ML estimates (not simulated directly).

ML-DFT-r2SCAN run on vanadium germanide VGe (#62) finished: E_f = -0.16 eV/atom
ML-DFT-HSE06 run on BiCl2F (C2/m) finished: predicted electronic band gap = 4.32 eV
ML-DFT-r2SCAN run on (011)-oriented LaCsTeO surface (#14), from the bulk band edges finished: ionization potential = 3.74 eV
an ML model of a dielectric-dependent hybrid + spin-orbit coupling run on LaLuO3/PbTi0.5Ge0.5O3 on SrTiO3(001) (remark: this method failed a lab check) finished: barrier height for holes going from LaLuO₃ to PbTi₀.₅Ge₀.₅O₃ = -0.44 eV
ML-r2SCAN+U run on gadolinium niobium nickel oxide GdNbNi₃O₈ (#99) finished: shear modulus μ = 64 GPa
ML-DFT-r2SCAN run on SrMgHgP2 (P2/m) finished: E_f = -0.83 eV/atom
ML-r2SCAN with hybrid band edges run on germanium/a-ErScO₃ interface (remark: a learned potential made the glass; this method failed a lab check; 4f levels left out) finished: barrier height for electrons going from Ge to ErScO₃ = 2.72 eV
ML-DFT-r2SCAN run on (112)-oriented iron(II) oxide surface (#119) finished: ionization potential = 3.86 eV